Calculated results with some random noise added

{"compound": "nickel", "space_group": "No. 225", "system": "V(Ni)-mediated Mg(Ni) diffusion, fcc", "method": "approximate r2SCAN", "ΔEm for 3D migration [eV]": 0.91}
{"compound": "BN", "space_group": "F-43m", "system": "Zr migration by the interstitial mechanism, zinc-blende, charge +2", "method": "approximate r2SCAN", "ΔEm for 3D migration [eV]": 3.33}
{"compound": "WSe2", "space_group": "P63/mmc", "system": "Cl migration by the interstitial mechanism, bulk 2H, charge -1", "method": "approximate HSE06", "remark": "r2SCAN's barrier changed by -0.29 eV from the smaller supercell to the larger, so it may not be converged in the cell's size", "migration energy barrier Em parallel to the (0 0 1) plane [eV]": 1.62}
{"compound": "cobalt disilicide", "space_group": "No. 225", "system": "V(Co)-mediated Ru(Co) diffusion, fluorite-type", "method": "approximate r2SCAN", "ΔEm for 3D migration [eV]": 2.76}